Estimated by a model fitted to DFT

## corundum (Al2O3), substitutional hafnium on the aluminum sublattice next to a tantalum atom occupying an aluminum site
surrogate HSE06 results
binding energy evaluated at the valence band's top: -0.76 eV